# Approximate values from a learned model (not simulated directly)

Compound & Symmetry & Theory & Mean electron effective mass [m_e] \\
\hline
triclinic C4H6N2O4 & P-1, no. 2 & ML-r2SCAN+rVV10 & 4.0 \\